1. BiPd$_2$Y$_2$ (C2/c): ML-r2SCAN lowest plasma frequency 2.06 eV
2. Ag$_8$V$_4$LiCs$_3$S$_{16}$ (P2$_1$/c), at T = 300 K: ML-r²SCAN+rVV10 lattice thermal conductivity in 100 nm grains 0.345 W/(m K)
3. TaMg$_2$N$_3$ (Imm2): ML-DD-r²SCANH with spin-orbit coupling excess of the least direct gap over the band gap by DD-r2SCANH 0.328 eV
4. Y2MgSiNiTe2 (Cmcm): ML-r²SCAN+rVV10 formation energy with spin-orbit coupling -1.07 eV/atom